Estimates, from a fitted model

Table. ML-estimated band gap [electron-volts].
Lu0.69Ho0.31VO4 3.7
O12Rh2Se3 2.2
Zn0.1Hg0.9Te 0.15
orthorhombic ClInO3 (Pnma) 5.4
Fe0.55Cu0.45Al2O4 2.2
P0.8V1.2Pd3S8 1.5
BaBr14C3 3.8
In2S2.7Se0.3 (Fd-3m) 2.0